Rough figures, taken from calculations and perturbed at random

formula	symmetry	case	theory	remark	result
wurtzite GaN	P63mc	S on N's site next to a vacancy of N	approximate HSE06	-	transition level above valence band (+2/+1) 2.98 eV
α-Al2O3	-	C_Al-Zn_Al complex	approximate HSE06	-	-1/-2 level relative to the VBM 4.94 eV
CaF2	Fm-3m	F interstitial immediately neighbouring the Na_Ca substitutional defect	approximate HSE06	-	pair binding energy (Na_Ca(-1) + F_i(0) → Na_Ca–F_i(-1)) 0.15 eV
ZnTe	F-43m	tin migration by the interstitial mechanism, zinc-blende, charge 0	approximate r2SCAN	-	kinetic barrier to long-range diffusion (in all three dimensions) 0.34 eV
Ge	-	interstitial Na [+1], diamond-cubic	approximate HSE06	-	activation energy for migration (in all three dimensions) 1.04 eV
Hf0.5Zr0.5O2 in hafnia's polar orthorhombic form, with Hf and Zr in alternate (001) planes	-	substitutional La on the Zr site and a single Y atom replacing Zr side by side	approximate HSE06	-	fixed-charge binding energy (q = -2) -0.34 eV
HfSiO4	I41/amd	Al on Si's site next to Ti on Hf's site	approximate HSE06	-	reaction energy gain for Al_Si(-1) + Ti_Hf(-1) → Al_Si–Ti_Hf(-2) -0.61 eV
HfO2	Pca21	Si in place of one Hf atom next to an O atom at an interstitial site	approximate HSE06	some electrons of Si_Hf–O_i(-4) may be the host's own	pair binding energy at total charge -4 -0.01 eV
β-Ga2O3	C2/m	Ti_Ga-Zr_Ga complex	approximate HSE06	-	binding energy (positive if they attract) (Ti_Ga(+1) + Zr_Ga(+1) → Ti_Ga–Zr_Ga(+2)) -0.37 eV
ZrO2	P21/c	Nb_Zr with a neighbouring V_Zr carrying total charge -3, monoclinic	approximate r2SCAN	-	hopping barrier for long-range diffusion (along [0 0 1]) 3.37 eV
zinc-blende GaAs	-	first-neighbour pair formed by the Se-on-As substitution and As substituting for Ga	approximate HSE06	-	binding energy (positive if they attract) (As_Ga(0) + Se_As(+1) → As_Ga–Se_As(+1)) 0.91 eV
InGaZnO4	P2/m	complex of one F atom in an interstitial position and an interstitial F atom at nearest-neighbour separation, an ordered alloy	approximate HSE06	F_i can rearrange into a lower defect	neutral binding energy 2.43 eV
bixbyite Y2O3	-	N in place of one O atom paired with a H_i interstitial	approximate HSE06	-	thermodynamic charge transition level (+3/0) from the valence band 1.14 eV
silicon	-	Bi on Si's site next to C on Si's site	approximate HSE06	-	binding energy, neutral complex from neutral partners 0.42 eV
BN	F-43m	Si_int carrying total charge 0, zinc-blende	approximate HSE06	At the highest saddle the closed shell isn't the lowest electronic state	energy barrier for diffusion (excluding formation) (in all three dimensions) 6.53 eV
4H-SiC	P63mc	As on Si's site next to F on C's site	approximate HSE06	-	pair binding energy (As_Si(+1) + F_C(+1) → As_Si–F_C(+2)) 1 eV
tungstenite (WS2)	P63/mmc	Re_W substitution paired with a hydrogen interstitial	approximate HSE06	the donor level of Re_W is probably too deep	binding energy in the neutral charge state 1.22 eV
anatase TiO2	-	Al at a site normally held by Ti adjacent to the Y_Ti substitutional defect	approximate HSE06	-	defect-pair binding energy for Al_Ti(-1) + Y_Ti(-1) → Al_Ti–Y_Ti(-2) 0.17 eV
zinc-blende SiGe	-	vacant Si site next to a H_i interstitial, an ordered alloy	approximate HSE06	-	binding energy (positive if they attract) (between neutral defects) 2.12 eV
SnO2	P42/mnm	W migration by the interstitial mechanism, rutile, charge +3, unpaired electrons: 1	approximate r2SCAN	r2SCAN's barrier changed by +0.36 eV from the smaller supercell to the larger, so it may not be converged in the cell's size; In r2SCAN, at the lowest form, a mostly filled level lies 0.40 eV above the host's conduction edge, so with that method's gap the defect may not hold this charge there	energy barrier for diffusion (excluding formation) (within the (0 0 1) plane) 1.21 eV
Si3N4	P63/m	arsenic migration by the vacancy mechanism, β-phase, on N's site, paired with a vacancy of N, charge +1	approximate HSE06	-	migration energy (along [0 0 1]) 5.1 eV
bixbyite In2O3	-	F substituting for O as a nearest neighbour of one C atom in place of a host O atom	approximate HSE06	C_O–F_O(+7) may not be converged; the host may rearrange around C_O–F_O(+5); C_O–F_O(+5) may not be converged	transition level above valence band (+7/+5) 0.91 eV
α-quartz SiO2	-	Hf_Si-Cu_i pair	approximate HSE06	the host may rearrange around Hf_Si–Cu_i(-1); the host may rearrange around Cu_i(-1)	binding energy (attraction positive) for Hf_Si(0) + Cu_i(-1) → Hf_Si–Cu_i(-1) 1.42 eV
bixbyite Sc2O3	-	interstitial P with charge -1	approximate r2SCAN	-	migration barrier (in all three dimensions) 1.38 eV